Values estimated by a neural network for possibly hypothetical materials (not first-principles results).

[ML-r2SCAN meta-GGA] Rb₂Li₄Si₃F₁₈ (space group Fm3̄m): average electron effective mass = 0.6 m_0
[ML-r2SCAN+rVV10] amorphous Bi–Nb–Ga–Al–O (15.9 at.% Bi, 9.7 at.% Nb, 7.6 at.% Ga, 2.9 at.% Al and 63.9 at.% O) (remark: a learned potential made the glass): density ρ = 6.5 g/cm3
[ML-r2SCAN meta-GGA] amorphous Al–Si–Y–O (30.9 at.% Al, 6.6 at.% Si, 1.2 at.% Y and 61.3 at.% O) (remark: a learned potential made the glass): energy of formation (E_form) = -3.1 eV/atom
[ML-r2SCAN meta-GGA] Y9MnFe13B14C9 (space group P3) (remark: without LO-TO splitting): maximum zone-center phonon frequency (no LO-TO splitting) = 1174 cm-1
[ML-r2SCAN+U] Ni₃(PO₄)₂(311̄) surface (space group P2₁/c): IP = 7.4 eV
[ML-r2SCAN+rVV10] amorphous Si88Ni12 oxynitride with 75% N (remark: a learned potential made the glass): density ρ = 3.1 g/cm3
[ML-HSE06 + SOC] AlₓGa₁₋ₓN (x = 0.125)–InₓGa₁₋ₓN (x = 0.125) heterointerface, (0001) orientation, at the in-plane lattice constant of In₀.₀₆₂₅Ga₀.₉₃₇₅N (remark: this method failed a lab check): CBM of the second layer relative to the first layer = -0.5 eV
[ML-r2SCAN+rVV10] calcium manganese oxide (Ca₃MnO₄) (space group P4̄3m), neutral point defect v_{O}, O-rich chemical potentials: defect formation enthalpy ΔHf = 6.1 eV
[ML-r2SCAN+rVV10] dicobalt silicide (101) (Pnma) grown on Ca₃SnO(110) (Pm3̄m) (remark: this method failed a lab check): work of separation (WoS) = 1.7 J m-2
[an ML model of a dielectric-dependent hybrid + SOC] PbHfₓGe₁₋ₓO₃ (x = 0.5)–potassium niobate heterointerface, (001) orientation, at the in-plane lattice constant of BiScO₃ (remark: this method failed a lab check): CBM of the second layer relative to the first layer = -1.1 eV
[ML-r2SCAN meta-GGA] Mg₃Ti₃ZnRe₃Si₃ (space group R3̄m): intrinsic resistivity at 300 K = 59 μΩ-cm
[ML-r2SCAN with hybrid band edges] PNO₅–4H-SiC interface (remark: a learned potential made the glass; this method failed a lab check): CBM of the insulator relative to the semiconductor = 3.0 eV
[ML-r2SCAN meta-GGA] amorphous Si75Co25 oxide (remark: a learned potential made the glass): static relative permittivity εr = 4.8
[ML-r2SCAN meta-GGA] ordered Mg₀.₅Zn₀.₅Ge₂ (space group P1̄): free-carrier plasma frequency = 2.2 eV
[an ML model of a learned potential] amorphous Si–Al–Ti–O (20.3 at.% Si, 13.5 at.% Al, 1.8 at.% Ti and 64.4 at.% O): density ρ = 2.4 g/cm3
[ML-r2SCAN and r2SCAN+rVV10] rubidium aluminum sulfide (RbAlS₂) (space group R3̄c): high-frequency dielectric constant = 3.5
[ML-r2SCAN meta-GGA] Sr2CoZn6 (space group P63/mmc): bulk elastic modulus = 54 GPa
[ML-r2SCAN+rVV10 with HSE06 band edges] CdAlSbTe (space group R3m), point defect Bi_{Cd} (remark: further charges may be stable): (0/-1) charge transition level above the VBM = 1.5 eV
[ML-r2SCAN+U] indium nickel bismuth oxide (InNi₂BiO₅) (space group C2/m): bulk elastic modulus = 120 GPa
[ML-r2SCAN+rVV10] K₄At₂BrCl (space group P2/m): average electron effective mass = 0.4 m_0
[ML-r2SCAN+rVV10] nickel disilicide (111) (Fm3̄m) grown on RuGa₂(010) (Fddd) (remark: this method failed a lab check): work of separation (WoS) = 2.5 J m-2
[ML-r2SCAN meta-GGA] TaNb3CrS8 (space group Cm), (111) surface: r2SCAN-calculated hydrogen adsorption energy ΔE_H = -0.3 eV
[ML-r2SCAN meta-GGA] aluminum protactinium oxide (AlPaO₄) (space group Cmmm): average electron effective mass = 8 m_0
[ML-r2SCAN meta-GGA] W2Co2I (space group P63/mmc), (10-11) surface: WF = 4.4 eV
[ML-r2SCAN meta-GGA] Hf2Nb2Fe3Mo17Rh18 (space group P-4): formation energy per atom = -0.2 eV/atom
[ML-r2SCAN meta-GGA] Ru3IrS8 (space group Immm), Ir and Ru on each other's sites, charge: 0: formation energy of a close antisite pair = 0.0 eV
[ML-BEEF-vdW, on RPBE's structures] lanthanum aluminum silicide (LaAl₂Si₂) (space group P3̄m1), (101̄0) facet: BEEF-vdW hydrogen adsorption energy E_ads = -0.5 eV
[ML-r2SCAN on a learned potential's paths] mercury platinum oxide (Hg₂Pt₂O₇) (space group Fd3̄m), v_{O} migration, path: the easiest: migration barrier Em = 1.4 eV
[ML-DFT (PBEsol)] La-Hf-Pd compound LaHfPd₆ (space group P4/mmm): intrinsic resistivity at 300 K = 9 μΩ-cm
[an ML model of a dielectric-dependent hybrid + SOC] β-Al1.25In0.25Ga0.5O3/β-Al0.5Ga1.5O3 on β-Al0.25Ga1.75O3(−201) (remark: this method failed a lab check): VBM of the first layer relative to the second layer = -0.1 eV
[ML-r2SCAN meta-GGA] barium copper indium germanide (BaCuIn₂Ge) (space group I4mm): intrinsic resistivity at 300 K = 21 μΩ-cm
[ML-r2SCAN+rVV10] amorphous Ga13As8S79 (remark: a learned potential made the glass): formation energy relative to the pure elements = -0.2 eV/atom